Source of all values: a machine-learned model estimating the named method's output, not calculations or measurements. Some random noise has been added.

[surrogate DFT-r2SCAN] The segregation energy (best interface site versus semiconductor bulk, negative values favour pile-up) for an extra C atom between lattice sites at the interface that Ge(001) forms with CoSi2 (remark: an idealized interface) is -4.0 eV.
System: TiN(001) deposited over 8.4 atoms/nm² of Ti on NbB(010) (CrB type) (remark: this method has passed no lab check, and failed one on pairs that react); functional: surrogate r²SCAN+rVV10; relaxed separation work: about 3.1 J/m2.
In surrogate DFT-HSE06, the E_b (neutral defects, isolated defects minus complex) associated with a Ni_i-Bi_P pair in 3C-GaP is 0.52 eV.
The surrogate DFT-HSE06 result for the E_bind (positive = bound) for neutral pair from neutral constituents of hafnium in an interstitial position next to zinc on the germanium site in zinc-blende SiGe (ordered alloy) is 2.3 eV.
Based on surrogate DFT-HSE06, the pairing energy (neutral defects, energy released on pairing) for a Pt–Br defect pair (Ptᵢ–Br_O) in rutile TiO₂ (#136) is estimated at -0.3 eV.
Modelling O on a lattice site paired with Mn at an interstitial site (O_Si–Mnᵢ) in Si with surrogate DFT-HSE06, one finds that the pairing energy for neutral defects (isolated defects minus complex) is about 2.2 eV.
The predicted interstitial detachment energy (cost of moving the added interstitial far from the cluster, all species neutral) for a single C interstitial attached to a vacant site bordered by four Si in substitutional positions in diamond-cubic Ge (Fd-3m), using surrogate DFT-HSE06, is about 5.5 eV.
Within the surrogate DFT-HSE06 approximation, the binding energy Eb (positive means attraction) for neutral defects for Co at an interstitial site adjacent to Zr incorporated on the La sublattice in A-lanthanum(III) oxide takes the value 1.39 eV.
Our surrogate DFT-HSE06 estimate of the pair binding energy (neutral charge states, negative if unbound) for the N_Se substitutional defect immediately neighbouring S occupying one Se site in 1L MoSe2 is 0.8 eV.
Our surrogate DFT-HSE06 estimate of the pair binding energy (energy released on pairing) for neutral defects for the Cr-N pair (CrTi–NO) in rutile TiO2 is 1.5 eV.
Based on surrogate DFT-r2SCAN, the segregation energy per dopant atom for In occupying one Ge site located at the Ge(110)/CaSi boundary (remark: an idealized interface) is estimated at -0.3 eV.
What does surrogate DFT-HSE06 give for the E_bind for neutral pair from neutral constituents (> 0 is attractive) of the C-Nb pair (Cᵢ–Nbᵢ) in diamond cubic Si? 1.43 eV.
Turning to La_Si-Mg_Si in zinc-blende Si₀.₅Ge₀.₅ (ordered alloy phase), the surrogate DFT-HSE06 Eb (energy released on pairing) for neutral pair from neutral constituents amounts to about 0.71 eV.
In the surrogate DFT-r2SCAN description of Au(111) on SrMoO4(001) (scheelite type) with 12.1 atoms of O per square nanometre trapped beneath the film (remark: not checked against measurements), the impurity-modified work of separation is about 0.1 J/m2.
